- a-Al2O3–Ca3Hf interface: ML-r2SCAN (remark: a learned potential made the glass) unrelaxed work of separation 2.94 J/m2
- a-HfSiO4–CaCd interface, with 2 O/nm² at the interface: ML-r2SCAN (remark: a learned potential made the glass) unrelaxed work of separation 2.25 J/m2
- a-HfO2–BiHf interface: ML-r2SCAN (remark: a learned potential made the glass) unrelaxed work of separation 1.54 J/m2
- a-SiO2–OsRu interface: ML-r2SCAN (remark: a learned potential made the glass) unrelaxed work of separation 0.88 J/m2
- largely disordered RhPb on amorphous Al2O3 with 7 O/nm² between them: ML-r2SCAN (remark: a learned potential made the glass) unrelaxed work of separation 2.02 J/m2
- a-Al2O3–largely disordered IrHf interface, with 2 O/nm² at the interface: ML-r2SCAN (remark: a learned potential made the glass) unrelaxed work of separation 3.84 J/m2
- a-ZrO2–largely disordered ZnZr interface, with 7 O/nm² at the interface: ML-r2SCAN (remark: a learned potential made the glass) unrelaxed work of separation 3.81 J/m2
- a-Al2O3–Sb3Be interface: ML-r2SCAN (remark: a learned potential made the glass) unrelaxed work of separation 1.04 J/m2
- a-SiO2–crystalline zirconium nitride interface: ML-r2SCAN (remark: a learned potential made the glass) unrelaxed work of separation 1.42 J/m2
- a-Al2O3–crystalline Zr3Os interface: ML-r2SCAN (remark: a learned potential made the glass) unrelaxed work of separation 3.84 J/m2
- crystalline Y3Mo on amorphous Al2O3: ML-r2SCAN (remark: a learned potential made the glass) unrelaxed work of separation 4.08 J/m2
- a-Al2O3–Pb3Bi interface: ML-r2SCAN (remark: a learned potential made the glass) unrelaxed work of separation 0.25 J/m2
- a-ZrO2–RuCo interface: ML-r2SCAN (remark: a learned potential made the glass) unrelaxed work of separation 2.12 J/m2
- a-HfO2–Ru3Ti interface: ML-r2SCAN (remark: a learned potential made the glass) unrelaxed work of separation 2.72 J/m2
- a-Al2O3–Al3Ir interface: ML-r2SCAN (remark: a learned potential made the glass) unrelaxed work of separation 1.78 J/m2
- a-Al2O3–HfPd interface, with 4.5 O/nm² at the interface: ML-r2SCAN (remark: a learned potential made the glass) unrelaxed work of separation 3.38 J/m2